Estimated by a model fitted to DFT

The Cd-Mo pair (Cd_Al–Mo_Al) in corundum (Al2O3) was studied in estimated HSE (remark: shallow levels aren't counted), where its trap depth Ec − Et (+2/+1) equals 6.05 eV. The Al-Fe pair (Al_Zn–Fe_In) in InGaZnO4 (P2/m) (ordered alloy) was studied in ML-estimated HSE (remark: shallow levels aren't counted), where its trap depth Ec − Et (+1/0) equals 0.77 eV. F on Si's site next to Pt on Si's site in diamond cubic Si (Fd-3m) was studied in ML-HSE (remark: shallow levels aren't counted), where its trap depth Ec − Et (+1/0) equals 0.51 eV. Within ML-HSE, B replacing C next to a vanadium interstitial in 4H-SiC (P6_3mc) (remark: shallow levels aren't counted) is found to have a trap depth Ec − Et (+1/0) of 1.03 eV. Ti on Zr's site next to W on Zr's site in monoclinic ZrO2 (P21/c) was studied in ML-HSE (remark: shallow levels aren't counted), where its trap depth Ec − Et (+2/+1) equals 2.17 eV. Mo on Hf's site next to interstitial H in monoclinic HfO2 (P21/c) was studied in estimated HSE (remark: shallow levels aren't counted), where its trap depth Ec − Et (-1/-2) equals 0.87 eV. The Hf-C pair (Hf_Al–C_i) in wurtzite AlN was studied in ML-predicted HSE (remark: shallow levels aren't counted), where its trap depth Ec − Et (+1/0) equals 2.81 eV. The As-C pair (As_La–C_O) in hexagonal La2O3 (P-3m1) was studied in estimated HSE (remark: shallow levels aren't counted), where its trap depth Ec − Et (0/-1) equals 1.64 eV. The Si-F pair (Si_O–F_i) in cubic In2O3 was studied in estimated HSE (remark: shallow levels aren't counted), where its trap depth Ec − Et (+1/-1) equals 0.1 eV. The C-P pair (C_O–P_La) in rhombohedral LaAlO3 was studied in ML-HSE (remark: shallow levels aren't counted), where its trap depth Ec − Et (+2/0) equals 2.45 eV. The I-Mo pair (I_O–Mo_Ce) in cubic CeO2 was studied in ML-HSE (remark: shallow levels aren't counted), where its trap depth Ec − Et (+5/+3) equals 3.06 eV. Within surrogate HSE, the Al-F pair (Al_Ga–F_As) in CuAu-I ordered In0.5Ga0.5As (ordered alloy) (remark: shallow levels aren't counted) is found to have a trap depth Ec − Et (+2/0) of 0.2 eV. Within surrogate HSE, interstitial Cr next to interstitial Mn in C (Fd-3m) (remark: shallow levels aren't counted) is found to have a trap depth Ec − Et (+1/0) of 1.59 eV. The S-Se pair (S_O–Se_O) in ordered Hf0.5Zr0.5O2 (Pc) (ordered alloy) was studied in surrogate HSE (remark: shallow levels aren't counted), where its trap depth Ec − Et (+2/0) equals 3.17 eV. The Al-F pair (Al_Mg–F_i) in B1 MgO was studied in surrogate HSE (remark: shallow levels aren't counted), where its trap depth Ec − Et (+1/0) equals 5.85 eV. The F-Fe pair (F_i–Fe_i) in wurtzite GaN (P6_3mc) was studied in estimated HSE (remark: shallow levels aren't counted), where its trap depth Ec − Et (+2/+1) equals 2.72 eV. Within ML-estimated HSE, Sn on Mo's site next to W on Mo's site in 2H-MoS2 (P63/mmc) (remark: shallow levels aren't counted) is found to have a trap depth Ec − Et (0/-1) of 1.26 eV.